Approximate values from a learned model for possibly hypothetical materials (not first-principles results).

[ML-r²SCAN+rVV10 with HSE06 band edges] InAlTe3 in Cc, F at an interstitial site (F_i), in the growth environment that most promotes this defect (remark: further charges may be stable): formation energy with Fermi level in mid gap = 0.97 eV
[ML-r²SCAN+rVV10 with HSE06 band edges] Pb2CdUS6 in R3, N on S's site, in the growth that favours it most (remark: further charges may be stable): formation energy with Fermi level in mid gap = 2.52 eV
[an ML model of the study of a defect (r²SCAN, against HSE06's band edges)] ZrSi2O6 in C2/c, O interstitial (O_i) (remark: further charges may be stable): defect's formation energy in mid-gap, under the growth that favours it = 2.66 eV
[an ML model of the study of a defect (r²SCAN, against HSE06's band edges, with one trapped carrier's self-interaction removed)] HfO2 in P2_1/c, Na at an interstitial site (Na_i) (remark: further charges may be stable): defect's formation energy in mid-gap, under the growth that favours it = 1.17 eV
[an ML model of the study of a defect (r²SCAN, against HSE06's band edges, with one trapped carrier's self-interaction removed)] BaTe2O6 in Cmcm, substitutional N impurity at the Te site (N_Te) (remark: further charges may be stable): defect's formation energy in mid-gap, under the growth that favours it = 3.98 eV
[an ML model of the study of a defect (r²SCAN, against HSE06's band edges)] Ca3PbSe3S in Pm-3m, substitutional C impurity at the S site (C_S) (remark: further charges may be stable): defect's formation energy in mid-gap, under the growth that favours it = 3.98 eV
[an ML model of the study of a defect (r²SCAN+rVV10, against HSE06's band edges)] BSe in C2/m, interstitial I (remark: further charges may be stable): defect's formation energy in mid-gap, under the growth that favours it = 5.33 eV
[ML-r²SCAN with HSE06 band edges] skutterudite IrAs3, substitutional Se impurity at the As site (Se_As), in the growth environment that most promotes this defect (remark: further charges may be stable): formation energy with Fermi level in mid gap = 0.76 eV
[ML-r²SCAN with HSE06 band edges] RbP2CuSe4 in Ima2, interstitial Se, in the growth that favours it most (remark: further charges may be stable): formation energy with Fermi level in mid gap = 0.81 eV
[ML-r²SCAN with HSE06 band edges] FeSe2 in Pnnm, substitutional N impurity at the Se site (N_Se), in the growth environment that most promotes this defect (remark: further charges may be stable): formation energy with Fermi level in mid gap = 4.28 eV
[ML-r²SCAN with HSE06 band edges] AgCuCdSiSe4 in I-4, substitutional Mg impurity at the Cu site (Mg_Cu), in the growth environment that most promotes this defect (remark: further charges may be stable): formation energy with Fermi level in mid gap = 0.44 eV
[ML-r²SCAN with HSE06 band edges] Zn2WO5 in Cmcm, substitutional P impurity at the O site (P_O), in the growth environment that most promotes this defect (remark: further charges may be stable): formation energy with Fermi level in mid gap = 2.12 eV